Q: What does ML-rev-vdW-DF2 give for hexagonal Be2NbZnFe6P6 (space group No. 187)?
A: The heat of formation is -0.58 eV/atom.

Q: What does ML-r2SCAN+rVV10 give for tetragonal La2O(CO3)2 (space group No. 84)?
A: The heat of formation is -2.68 eV/atom.

Task: estimate the ML-r²SCAN result for BeRu4O10 (space group P42/mnm).
Answer: heat of formation -1.35 eV/atom

Q: What does ML-r²SCAN give for ThMnSi2 (space group Cmcm)?
A: The heat of formation is -0.62 eV/atom.